Predictions of a model fitted to DFT for materials that may not exist (not calculations):

YMg3Ag2 intermetallic (space group Pm-3m) / ML-r²SCAN / cohesive energy including spin-orbit coupling 2.70 eV per atom
La12Zr11Co2Au4 intermetallic (space group P-3m1) / ML-r²SCAN / hyperbolic bandwidth 0.000 eV
C11H9GdN2O7 (space group P-1) / ML-r2SCAN+rVV10 / ΘD 339 K
N12P6SZn4 (space group I-43m), aluminum substituting for zinc (Al_{Zn}) / ML-r2SCAN with HSE06 band edges (remark: further charges may be stable) / Ec − ε(+1/0) 0.79 eV